Estimated by a model fitted to DFT

Calculations on Hf-site Be complexed with Hf-site Nb in monoclinic hafnium dioxide in P2_1/c with estimated HSE yield a pair binding energy ((Be_{Hf}-Nb_{Hf}) (q = +1) from Be_{Hf} (q = 0) + Nb_{Hf} (q = +1), positive means attraction) of 0.37 eV.